Estimates for ideal, clean interfaces

tetragonal Ni3P(100) with a β-DyH2(111) overlayer by ML-predicted r2SCAN+rVV10 -> work of separation 2.54 J/m^2
tetragonal Ta2B(211) with a hexagonal Tc(0001) overlayer by ML-predicted r2SCAN+rVV10 -> work of separation 5.47 J/m^2
cubic AuZn(100) with a tetragonal TaP(101) overlayer by ML-predicted r2SCAN+rVV10 -> work of separation 2.62 J/m^2
cubic CaS(100) with a CuAu-I-type MnPt(001) overlayer by ML-predicted r2SCAN+rVV10 (remark: this method failed a lab check: work of separation) -> work of separation 1.21 J/m^2
Sn-terminated Ti2SnC(0001) (211 MAX type)/La(111) interface by ML-predicted r2SCAN+rVV10 (remark: this method has passed no lab check, and failed one on pairs that react) -> work of separation 2.67 J/m^2
orthorhombic Si2N2O(010) with a hexagonal YB2(10-10) overlayer by ML-predicted r2SCAN+rVV10 (remark: this method failed a lab check: work of separation) -> work of separation 2.93 J/m^2
A15 Nb3Au(110) with a body-centered cubic Li(110) overlayer by ML-predicted r2SCAN+rVV10 -> work of separation 2.27 J/m^2
Fm-3m TiN(100) on R-3m KSmS2(10-11) by ML-predicted r2SCAN+rVV10 (remark: this method failed a lab check: work of separation) -> work of separation 0.4 J/m^2